Estimates for ideal, clean interfaces

- Hf(0001) on Na2O(110) (antifluorite structure): ML-predicted r2SCAN+rVV10 (remark: this method failed a lab check: a work of adhesion's change between two substrates) work of separation (WoS) 1.98 J m-2
- Pt₅Se₄(001)/ZrB₂(101̄1) junction: ML-predicted r2SCAN+rVV10 work of interfacial separation 2.39 J m-2
- Zr₂Ni(211)/MgCu₂(110) junction: ML-predicted r2SCAN+rVV10 work of interfacial separation 3.2 J m-2
- Pnma SrRuO3(100) on I4/mcm Ta2B(101): ML-predicted r2SCAN+rVV10 work of interfacial separation 4.13 J m-2
- P63/mmc Ti2GaC(10-10) on Cmcm YSi(111): ML-predicted r2SCAN+rVV10 work of interfacial separation 1.58 J m-2
- YSe(100)/InP(100) junction: ML-predicted r2SCAN+rVV10 (remark: this method failed a lab check: work of separation) work of interfacial separation 1.33 J m-2
- P6/mmm TaB2(10-11) on Pnma PdGe(101): ML-predicted r2SCAN+rVV10 work of interfacial separation 2.24 J m-2
- Mn₂Au(103)/FePd(101) junction: ML-predicted r2SCAN+rVV10 work of interfacial separation 3.05 J m-2
- IrF₃(101̄1)/AlF₃(011̄2) junction: ML-predicted r2SCAN+rVV10 work of interfacial separation 0.32 J m-2
- Fd-3m YRh2(100) on P63/mmc Lu(10-10): ML-predicted r2SCAN+rVV10 work of interfacial separation 4.05 J m-2
- ScSe(100)/CaO(100) junction: ML-predicted r2SCAN+rVV10 (remark: this method failed a lab check: work of separation) work of interfacial separation 0.54 J m-2
- AlN(112̄0)/InTaO₄(010) junction: ML-predicted r2SCAN+rVV10 work of interfacial separation 2.86 J m-2
- SrTiO₃(110)/GaSb(110) junction: ML-predicted r2SCAN+rVV10 work of interfacial separation 0.47 J m-2
- P21/c Pt5Se4(001) on P213 PdGa(100): ML-predicted r2SCAN+rVV10 work of interfacial separation 1.54 J m-2
- TiAlN₂(001) [rock salt (100)]/NiB(010) junction: ML-predicted r2SCAN+rVV10 work of interfacial separation 3.62 J m-2
- Tl(0001)/MnP-type NiSi(210) stack: ML-predicted r2SCAN+rVV10 (remark: this method has passed no lab check, and failed one on pairs that react) work of separation (WoS) 1.5 J m-2
- TaB(111)/Cu₂GeTe₃(010) junction: ML-predicted r2SCAN+rVV10 work of interfacial separation 1.9 J m-2
- Ta₆S(100)/Ge(111) junction: ML-predicted r2SCAN+rVV10 (remark: this method failed a lab check: work of separation) work of interfacial separation 2.67 J m-2
- HfN(100)/NbRh₃(110) junction: ML-predicted r2SCAN+rVV10 work of interfacial separation 3.46 J m-2
- Mn₂Au(001)/Ta₃Al₂C(100) junction: ML-predicted r2SCAN+rVV10 work of interfacial separation 3.96 J m-2
- ZnTe(110)/AlSb(100) junction: ML-predicted r2SCAN+rVV10 work of interfacial separation 0.72 J m-2
- I4/mcm Cr5B3(001) on Pnma Sb2S3(100): ML-predicted r2SCAN+rVV10 (remark: this method failed a lab check: work of separation) work of interfacial separation 3.49 J m-2
- P63/mmc Ti(0001) on P-31m SrSb2O6(11-20): ML-predicted r2SCAN+rVV10 (remark: this method failed a lab check: work of separation) work of interfacial separation 5.21 J m-2
- Mo₂GaC(0001)/MoGe₂(001) junction: ML-predicted r2SCAN+rVV10 work of interfacial separation 4.28 J m-2
- I4/mmm NbGa3(101) on P63/mmc TiSe(10-10): ML-predicted r2SCAN+rVV10 work of interfacial separation 1.58 J m-2
- CoAl(110)/M′-fergusonite-type YTaO₄(010) stack: ML-predicted r2SCAN+rVV10 (remark: this method failed a lab check: a work of adhesion's change between two substrates) work of separation (WoS) 0.83 J m-2
- Ti₆O(0001)/Cu(100) junction: ML-predicted r2SCAN+rVV10 work of interfacial separation 4.31 J m-2
- BaNb₄O₆(100)/RbI(100) junction: ML-predicted r2SCAN+rVV10 (remark: this method failed a lab check: work of separation) work of interfacial separation 0.44 J m-2
- Sc₃InN(100)/V₈N(100) junction: ML-predicted r2SCAN+rVV10 work of interfacial separation 3.61 J m-2
- Nb₃Ge(100)/Bi₃Se₄(0001) junction: ML-predicted r2SCAN+rVV10 work of interfacial separation 2.77 J m-2
- Pm-3m NbO(100) on P6/mmm TaB2(10-11): ML-predicted r2SCAN+rVV10 work of interfacial separation 3.69 J m-2
- NbGa₃(112)/Ni(100) junction: ML-predicted r2SCAN+rVV10 work of interfacial separation 3.94 J m-2